V(110) on LiGaO2(010) (β-NaFeO2 structure) | ML-r²SCAN+rVV10 (remark: this method failed a lab check) | work of separation (WoS) 2.7 J/m²
Ni4B3 on ZnO(000-1) | ML-r²SCAN with HSE06 band edges (remark: this method failed a lab check) | n-type Schottky barrier -0.2 eV
K3B6O10Br [R3m] | ML-GW (G0W0 from r²SCAN) | predicted band gap 8.5 eV
amorphous Hf62La20Si18 oxide | ML-r²SCAN+rVV10 (remark: a learned potential made the glass) | ΔEf -3.6 eV per atom
Ba7Sr42Th6Mg16Pt [P-43m, #215] | ML-r2SCAN | shear modulus μ 9 GPa
melt-quenched amorphous Ge11Sb26Se63 (at.%) | an ML model of a learned potential | mass density ρm 4.8 g/cm³
TlRu2O6 [Fd-3m, #227] | ML-HSE06 | predicted band gap 0.2 eV
Sr3AlSb3 [Cmce, #64], substitutional titanium on the aluminum site, Δμ at the growth limit of lowest defect ΔHf | ML-r²SCAN+rVV10 with HSE06 band edges (remark: further charges may be stable) | formation energy with the Fermi level at midgap 0.7 eV
MgPoO3 [Pbca, #61] | ML-HSE06 | predicted band gap 4.1 eV
C10H6Br2F4CuN2 [C2/c, #15] | ML-r²SCAN+rVV10 | hole mass 13 m_0
Si0.3125Ge0.625Sn0.0625/Si0.71875Ge0.15625Sn0.125 on Si(001) | ML-HSE06 + SOC (remark: this method failed a lab check) | CBO (Si0.71875Ge0.15625Sn0.125 relative to Si0.3125Ge0.625Sn0.0625) -0.2 eV
YCuF4 [P-4] | ML-r2SCAN | static εr 12